Formula & Theory & Remark & Result \\
\hline
GaAs/GaAs0.5Sb0.5 heterojunction, (001) orientation, at the in-plane lattice constant of GaAs & ML-HSE06 with spin–orbit coupling & this method failed a lab check & barrier height for holes going from GaAs to GaAs0.5Sb0.5 -0.65 eV \\
Si0.0625Ge0.9375/Si0.5Ge0.5 heterojunction, (001) orientation, at the in-plane lattice constant of Si0.25Ge0.75 & ML-HSE06 with spin–orbit coupling & this method failed a lab check & barrier height for holes going from Si0.0625Ge0.9375 to Si0.5Ge0.5 0.35 eV \\